| Crystal | Space group | Case | Theory | Remark | Result |
|---|---|---|---|---|---|
| SrAu4Ge12 | Pmmn | - | ML-r2SCAN | - | plasma frequency 3.08 eV |
| monoclinic ScTaF$_{8}$ | P2$_{1}$ | - | ML-HSE06 | - | electronic permittivity 2.25 |
| hexagonal Sc$_{4}$Mo$_{4}$HN$_{7}$ | P6$_{3}$/mmc | (11$\bar{2}$1) surface plane | ML-PBEsol | - | surface energy 2.17 J/m² |
| CdGa2O4 | R3m | (0001) surface, from the bulk band edges | ML-HSE06 | - | ionization potential 6.48 eV |
| cubic MgBa$_{2}$Ga | Fm$\bar{3}$m | (110) surface plane | an ML model of the study of adsorption in HSE06 (starting from r2SCAN+rVV10's structures) | - | adsorption energy of O by HSE06 -1.80 eV |
| orthorhombic Ba$_{3}$V$_{4}$Sn$_{4}$ | Immm | (411) surface plane | ML-r2SCAN | - | work function 3.09 eV |
| Ga(010) on LaScO3(001) (orthorhombic perovskite structure) | - | - | ML-r2SCAN+rVV10 | this method failed a lab check | work of separation 1.13 J/m² |
| InAs/InGaAs (37.5% In) heterojunction on GaSb(001) | - | - | ML-HSE06 + spin-orbit coupling | this method failed a lab check | hole barrier from the first layer into the second -0.21 eV |
| Ba4Mn2TaSbO11F | Cm | (110) surface | ML-r2SCAN | - | surface energy 1.00 J/m² |
| monoclinic Ca$_{5}$N$_{2}$S$_{2}$ | C2/m | (20$\bar{1}$) surface plane | ML-r2SCAN | - | ionization potential 3.38 eV |
| TiNi on Si(110) | - | - | ML-r2SCAN | - | interface energy -0.19 J/m² |
| monoclinic TlW(PO$_{4}$)$_{2}$ | C2/m | - | ML-HSE06, on the structure from r2SCAN | - | electronic permittivity in HSE06 3.28 |
| rhombohedral zinc aluminum sulfide | R3 | - | ML-r2SCAN and PBEsol+U | - | electronic permittivity 4.81 |
| GaN channel with an a-Hf$_{0.8}$Y$_{0.2}$O$_{1.9}$ dielectric | - | - | ML-r2SCAN with hybrid band edges | a learned potential made the glass; this method failed a lab check | electron barrier 1.81 eV |
| Fm-3m Rh2P(111) on Pnma Sr2Ge(001) | - | - | ML-r2SCAN+rVV10 with HSE06 band edges | this method failed a lab check | electron barrier 0.58 eV |
| β-Al0.75Ga1.25O3/β-Al0.75In0.25GaO3 on β-Al1.5Ga0.5O3(001) | - | - | an ML model of a dielectric-dependent hybrid + spin-orbit coupling | this method failed a lab check | electron barrier from the first layer into the second -0.31 eV |
| ScGa$_{2}$ on β-Ga$_{2}$O$_{3}$(010) | - | - | ML-r2SCAN with HSE06 band edges | this method failed a lab check | electron barrier 0.04 eV |
| orthorhombic Sc$_{2}$OSe$_{2}$ | Ibam | - | ML-HSE06 | - | estimated band gap 0.76 eV |
| La$_{2}$O$_{3}$(0001) (P$\bar{3}$m1)/TaON(100) (P2$_{1}$/c) interface | - | - | ML-r2SCAN+rVV10 with HSE06 band edges | - | valence offset (film less substrate) -0.49 eV |
| SrRuO4 | I41/a | (213) surface, from the bulk band edges | ML-r2SCAN | - | ionization potential 5.41 eV |
| P6/mmm NbAu2(11-20) on P63/mmc BaAgP(10-10) | - | - | ML-r2SCAN+rVV10 | this method failed a lab check | work of separation 1.77 J/m² |
| orthorhombic PbMg$_{3}$F$_{8}$ | Pmm2 | - | ML-r2SCAN | - | hole mass 3.05 m_e |
| SnTeSe | Cc | - | ML-r2SCAN+rVV10 | - | bulk modulus 16.0 GPa |
| bilayer NbO2I | - | - | ML-r2SCAN+rVV10 | this method failed a lab check | work of separation 0.267 J/m² |